Rough figures, taken from calculations and perturbed at random

approximate hybrid DFT (HSE06) run on 2H-MoS2 (P63/mmc), F on S's site next to P on S's site finished: E_bind (Fermi level at the conduction band minimum, energy released on pairing) = 0.4 eV
approximate hybrid DFT (HSE06) run on gallium arsenide (GaAs), Mg_Ga-Mg_Ga pair finished: E_bind (Fermi level at the conduction band minimum, energy released on pairing) = -0.23 eV